Machine-learning estimates for materials that may not exist (not simulated directly)

ML-r²SCAN with HSE06 band edges gives an O dopant on a F site in strontium magnesium fluoride (SrMgF4) in Cmc21, No. 36 (remark: further charges may be stable) a transition level above valence band (+1/0) of 1.98 eV.
ML-r²SCAN with HSE06 band edges predicts that a Mg dopant on a Cu site in Cu2Al2Se3S in C2, No. 5 (remark: further charges may be stable) has a transition level above valence band (+1/0) of 2.37 eV.
ML-DD-RSH-CAM gives a Si dopant on an Al site in Ca3Al2P4 in C2/c, No. 15 (remark: further charges may be stable) a transition level above valence band (+1/0) of 1.90 eV.
ML-r²SCAN with HSE06 band edges predicts that P on S's site in Sc2S3 in Fddd (remark: further charges may be stable) has a transition level above valence band (+1/0) of 0.55 eV.
ML-DD-RSH-CAM predicts that the O self-interstitial in BaAl2O(BO3)2 in Cmcm, No. 63 (remark: further charges may be stable) has a transition level above valence band (+1/0) of 2.83 eV.
ML-hybrid DFT (HSE06) predicts that an O dopant on a N site in AgC3N2H6S in P-1, No. 2 (remark: further charges may be stable) has a transition level above valence band (+1/0) of 2.13 eV.
ML-r²SCAN with HSE06 band edges gives a Cu-site vacancy in copper germanium sulfide (Cu2GeS3) in Cmc21, No. 36 (remark: further charges may be stable) a transition level above valence band (+1/0) of 0.01 eV.
ML-hybrid DFT (HSE06) predicts that Sr on Mg's site in Mg2BiVO6 in Cmc21 (remark: further charges may be stable) has a transition level above valence band (+1/0) of 0.63 eV.